Formula, Space group, Method, Remark, Highest optical phonon frequency at Γ [cm⁻¹]
CoZn3, Pm-3m, ML-DFT (r2SCAN), without LO-TO splitting, 235
Sn4HgPdSe9, "Pnnm, no. 58", ML-r²SCAN+rVV10, without LO-TO splitting, 237